Estimates for ideal, clean interfaces

ZnAl2S4 (100) (Fd-3m) covered by SiO2 (001) (I-42d) by ML-predicted r2SCAN+rVV10 -> work of separation 2.07 J/m²
ZnSb (100) (Pbca) covered by Pt2B (0001) (P6_3/mmc) by ML-predicted r2SCAN+rVV10 (remark: this method failed a lab check: work of separation) -> work of separation 2.28 J/m²
LaPb3 (111) (Pm-3m) covered by Os (10-10) (P6_3/mmc) by ML-predicted r2SCAN+rVV10 -> work of separation 2.94 J/m²
TbHg (100) (Pm-3m) covered by TiAl (110) (P4/mmm) by ML-predicted r2SCAN+rVV10 -> work of separation 2.61 J/m²
MgO (100) (Fm-3m) covered by CaO2 (001) (I4/mmm) by ML-predicted r2SCAN+rVV10 -> work of separation 0.46 J/m²
P42/mnm TaO2(110) on Pm-3m ZrIr3(100) by ML-predicted r2SCAN+rVV10 -> work of separation 2.47 J/m²
Zr (0001) on a S-terminated Ti2SC (0001) (211 MAX structure) substrate by ML-predicted r2SCAN+rVV10 (remark: this method has passed no lab check, and failed one on pairs that react) -> work of separation 3.45 J/m²
CaIn2P2 (0001) (P6_3/mmc) covered by BaCu2Se2 (101) (Pnma) by ML-predicted r2SCAN+rVV10 -> work of separation 1.48 J/m²
Ru2Si (010) (Pnma) covered by VB (010) (Cmcm) by ML-predicted r2SCAN+rVV10 -> work of separation 5.43 J/m²
PtAl (100) (P2_13) covered by LaTe (100) (Fm-3m) by ML-predicted r2SCAN+rVV10 -> work of separation 1.75 J/m²
AgMg (110) on a HfSi (111) (FeB structure) substrate by ML-predicted r2SCAN+rVV10 (remark: this method has passed no lab check, and failed one on pairs that react) -> work of separation 2.12 J/m²
P63/mmc Re(10-11) on P-3m1 Sb2Te(0001) by ML-predicted r2SCAN+rVV10 -> work of separation 2.25 J/m²
LuIr2 (110) (Fd-3m) covered by TiRu (110) (Pm-3m) by ML-predicted r2SCAN+rVV10 -> work of separation 4.88 J/m²
ZrIr3 (100) (Pm-3m) covered by Cu (110) (Fm-3m) by ML-predicted r2SCAN+rVV10 -> work of separation 4.05 J/m²
HfS3 (001) (P2_1/m) covered by Ca2Nb2O7 (110) (Fd-3m) by ML-predicted r2SCAN+rVV10 -> work of separation 0.27 J/m²
I41/amd Mo2N(101) on R-3m RbNdSe2(10-14) by ML-predicted r2SCAN+rVV10 (remark: this method failed a lab check: work of separation) -> work of separation 1.73 J/m²
Sr3BiN (110) (Pm-3m) covered by InTaO4 (110) (P2/c) by ML-predicted r2SCAN+rVV10 -> work of separation 1.87 J/m²
Re (0001) on a ThO2 (111) (fluorite structure) substrate by ML-predicted r2SCAN+rVV10 (remark: this method failed a lab check: a work of adhesion's change between two substrates) -> work of separation 1.23 J/m²
P42/mnm V8N(100) on Cmcm YGe3(010) by ML-predicted r2SCAN+rVV10 -> work of separation 4.31 J/m²
Nb3Pt (110) (Pm-3n) covered by TbHg (110) (Pm-3m) by ML-predicted r2SCAN+rVV10 -> work of separation 3.3 J/m²
InAs (111)A (F-43m) covered by Zr3Al3C5 (0001) (P6_3/mmc) by ML-predicted r2SCAN+rVV10 (remark: this method failed a lab check: work of separation) -> work of separation 1.59 J/m²
TiO2 (101) (I4_1/amd) covered by PbF2 (110) (Fm-3m) by ML-predicted r2SCAN+rVV10 -> work of separation 0.73 J/m²
Nb5Si3 (101) (I4/mcm) covered by BaAg5 (11-21) (P6/mmm) by ML-predicted r2SCAN+rVV10 -> work of separation 2.55 J/m²
BaTiO3 (100) (P4mm) covered by GaAs (110) (F-43m) by ML-predicted r2SCAN+rVV10 -> work of separation 0.54 J/m²